Compound & Space group & System & Method & Remark & Result \\
\hline
RbLaSn(CO2)4 & I-4, No. 82 & - & ML-DFT (r2SCAN) & without LO-TO splitting & highest-frequency Γ mode without LO–TO splitting 1725 cm⁻¹ \\
C12H28Cl2CuN4S2 & P-1, No. 2 & - & ML-r²SCAN+rVV10 & - & hole effective mass 19.9 m_0 \\
In0.5Al0.125Ga0.375As/GaSb0.25As0.75 on InP(001) & - & - & ML-HSE06+SOC & this method failed a lab check & conduction band offset ΔE_c (positive if lower in In0.5Al0.125Ga0.375As) 0.14 eV \\
CdSb2 & I4122, No. 98 & interstitial Zn atom (Zn_i) & an ML model of the study of a defect (r²SCAN+rVV10, against HSE06's band edges) & further charges may be stable & defect formation energy at mid-gap under the most favorable growth conditions 0.32 eV \\
CaY2Zn3 & P4/mmm, No. 123 & neutral Zn-site vacancy (V_Zn), at the Zn-rich extreme & ML-DFT (r2SCAN) & - & E_form 1.14 eV \\
film of rhombohedral ZnSnO3(11-20) on rhombohedral TlBiTe2(0001) & - & - & ML-r²SCAN+rVV10 & this method failed a lab check & ideal work of separation (W_sep) 0.49 J/m2 \\
stack of two NaRe2O4F7 monolayers & - & - & ML-r²SCAN+rVV10 & this method failed a lab check & work of adhesion (W_ad) 0.291 J/m2 \\
La6AuIn5 & Immm & (010) surface & ML-DFT (r2SCAN) & - & surface energy γ 0.80 J/m2 \\
ZnAl2SnP4 & I-42m, No. 121 & P antisite on the Al site (P_Al) & ML-r²SCAN with HSE06 band edges & further charges may be stable & E(+1/0) - E_VBM 1.34 eV \\
(Cs,Ti)O_x-inserted amorphous SiO2/HfO2 (inserted cations: 75% Cs, 25% Ti) & - & - & ML-DFT (r2SCAN) & a learned potential made the glass; this method failed a lab check; the HfO2 is largely crystalline & Vth change -1.722 V \\
RbCuSiS3 & P-1, No. 2 & - & ML-HSE06 with spin-orbit coupling where it matters, averaged at 300 K, over all directions & - & direction-averaged hole mass from HSE06 2.74 m_0 \\
amorphous Ta54Si29La17 oxide & - & - & an ML model of a learned potential & - & density 5.71 g/cm³ \\
Sc3Ag4Si4 & Immm, No. 71 & - & ML-DFT (r2SCAN) & - & formation energy per atom -0.42 eV per atom \\
melt-quenched amorphous Ge0.68Mg0.32O1.417N0.175 & - & - & ML-r²SCAN+rVV10 & a learned potential made the glass & Young's modulus of elasticity 90 GPa \\
cubic TiW(100) [bcc (100)] on a cubic KCl(100) substrate & - & - & ML-r²SCAN+rVV10 with HSE06 band edges & this method failed a lab check & electron injection barrier 1.02 eV \\
TiInCoGeSe4 & P21/m, No. 11 & In-site vacancy (V_In), under the most favorable growth conditions for the defect & ML-r²SCAN+rVV10 with HSE06 band edges & further charges may be stable & defect formation energy with E_F halfway between the VBM and CBM 0.11 eV \\